{"formula": "SnRu4Ta3", "sg": "Pmmm", "xc": "ML-r²SCAN", "reflectivity (633 nm) [%]": 50}
{"formula": "K5Cs2O2Br3", "sg": "P1", "xc": "ML-r2SCAN+SOC", "VB spin splitting [meV]": 0.1}
{"formula": "MnMoWZr", "sg": "F-43m", "xc": "ML-r²SCAN", "degree of transport spin polarisation [%]": -25}
{"formula": "SrK6Br8", "sg": "Fm-3m", "xc": "ML-r2SCAN+rVV10 shifted to the HSE06 gap", "long-wavelength limit of the optical refractive index n∞": 1.6}